Compound  Space group  Case  Functional  Remark  Result
ScAl3/Si(001), with N segregated at the interface  -  -  ML-r2SCAN with HSE06 band edges  this method failed a lab check  hole barrier height 0.9 eV
Y16O16(CO3)(TeO3)7  P1, No. 1  -  ML-hybrid DFT (HSE06)  -  net magnetic moment μ 0.00 μ_B/atom
La2Ni3AuSb4  P-4m2, No. 115  -  ML-DFT (r2SCAN)  -  ε2 at 2 eV excluding the intraband (Drude) term 18
Li3Fe6SiS8O5  Cc, No. 9  -  ML-r2SCAN+U  -  predicted V(∂Eg^dir/∂V) 0.8 eV
Cs2TlScF6  Fm-3m, No. 225  -  ML-r2SCAN shifted to the HSE06 gap with spin–orbit coupling  -  refractive index in the long-wavelength limit 1.6
MnTi3  P63/mmc, No. 194  -  ML-DFT (r2SCAN)  -  total magnon bandwidth W_mag 277 meV
Rb3Se3Br8  C2/c  -  ML-hybrid DFT (HSE06)  -  predicted electronic band gap Eg with SOC included 1.3 eV
La2Nb3O9  Imma, No. 74  -  ML-DFT (r2SCAN)  -  ε2 at 0.75 eV excluding the intraband (Drude) term 4.1
CoMgZnSc  P1, No. 1  -  ML-DFT (r2SCAN)  -  R at λ = 633 nm 55 %
Cu2Rh2O5  C2/c, No. 15  -  ML-r2SCAN+U  -  volumetric mass density 7.1 g/cm³
Ba2ScGaO5  Cmc21, No. 36  at 300 K  ML-r2SCAN+rVV10  -  κL along c 2.0 W m-1 K-1
Sc3TaCr6Ni16Mo2Ru8  I4/mmm  -  ML-DFT (r2SCAN)  -  E_coh 5.1 eV/atom